Approximate values: calculated results with some random noise added.

Checked the approximate HSE06 pairing energy (positive means attraction) for n-type limit, EF = Ec for Cd on Ga's site next to Mg on Ga's site in wurtzite GaN (P63mc) and got -0.53 eV.
For the pairing energy (positive means attraction) for C_O^••• + Ti_Al^• ⇌ (C_O-Ti_Al)^•••• for C on O's site next to Ti on Al's site in α-Al2O3 (R-3c) (remark: C_O–Ti_Al(+4) may not be converged), the approximate r2SCAN value is -1.0 eV.
Method: approximate HSE06; property: pairing energy (positive means attraction) for C_Si^× + Co_i^× ⇌ (C_Si-Co_i)^×; structure: a Co_i-C_Si pair in Si; value: about 0.77 eV.
The pairing energy (positive means attraction) for Al_La^× + Vac_La′′′ ⇌ (Al_La-Vac_La)′′′ for a Vac_La-Al_La pair in hexagonal La2O3 (remark: Al_La–v_La can rearrange into a lower defect), according to approximate HSE06, is about 0.0 eV.
Q: What is the approximate HSE06 pairing energy (positive means attraction) for N_O^• + Vac_Al^× ⇌ (N_O-Vac_Al)^• for N on O's site next to a vacancy of Al in alpha-Al2O3 (R-3c) (remark: N_O–v_Al(+1) can rearrange into a lower defect; N_O–v_Al can rearrange into a lower defect; v_Al can rearrange into a lower defect)? A: about 4.49 eV.
In approximate r2SCAN, the pairing energy (positive means attraction) for Al_Hf′ + Mg_Hf′′ ⇌ (Al_Hf-Mg_Hf)′′′ associated with a Mg_Hf-Al_Hf pair in HfO2 (Pca21, no. 29) is -0.32 eV.
Approximate HSE06 predicts the pairing energy (positive means attraction) for p-type limit, EF = Ev for a Vac_Zn-Na_Zn pair in zinc-blende ZnS (remark: the host may rearrange around Na_Zn–v_Zn(0); Na_Zn–v_Zn can rearrange into a lower defect; the host may rearrange around v_Zn(+1)) to be 1.54 eV.
The pairing energy (positive means attraction) for O_N^• + Ti_Al^× ⇌ (O_N-Ti_Al)^• obtained with approximate r2SCAN for a Ti_Al-O_N pair in AlN is 0.43 eV.
If approximate HSE06 is used for a Ti_Al-Ge_Al pair in α-Al2O3 (R-3c, no. 167) (remark: some electrons of Ge_Al(-3) may be the host's own), the resulting pairing energy (positive means attraction) for n-type limit, EF = Ec is -0.37 eV.
Going by approximate r2SCAN, the pairing energy (positive means attraction) for C_O^•••••• + W_Hf^•• ⇌ (C_O-W_Hf)^•••••••• for C on O's site next to W on Hf's site in monoclinic HfO2 (P21/c) (remark: the host may rearrange around C_O–W_Hf(+8); C_O–W_Hf(+8) may not be converged; C_O–W_Hf can rearrange into a lower defect; the host may rearrange around C_O(+6); C_O(+6) may not be converged) should be -2.44 eV.
Question: For a Ta_Hf-Sc_Hf pair in ordered Hf0.5Zr0.5O2 (Pc, no. 7, an ordered alloy) (remark: some electrons of Sc_Hf–Ta_Hf(-4) may be the host's own; some electrons of Ta_Hf(-3) may be the host's own), what is the pairing energy (positive means attraction) for Sc_Hf′ + Ta_Hf′′′ ⇌ (Sc_Hf-Ta_Hf)′′′′ in approximate HSE06? Answer: about -0.60 eV.
For a Li_Al-Li_Al pair in AlN (remark: Li_Al–Li_Al(-4) may not be converged; Li_Al–Li_Al can rearrange into a lower defect), the pairing energy (positive means attraction) for Li_Al′′ + Li_Al′′ ⇌ (Li_Al-Li_Al)′′′′ at the approximate PBE0 level of theory is about -2.23 eV.
For a C_N-B_Si pair in sinoite (Si2N2O) (remark: B_Si–C_N can rearrange into a lower defect), the approximate HSE06 pairing energy (positive means attraction) for B_Si^× + C_N^× ⇌ (B_Si-C_N)^× is 0.8 eV.
